# Approximate values from a learned model (not calculations)

Pnma CaTiO3(100) on Fm-3m KF(100); ML-r2SCAN+rVV10 (remark: this method failed a lab check); work of separation: 0.52 J/m²
BiCdClS₂ (space group Pnma), missing S atom (v(S)), in the growth limit that most favours this defect; ML-r2SCAN with HSE06 band edges (remark: further charges may be stable); formation energy with Fermi level in mid gap: 0.61 eV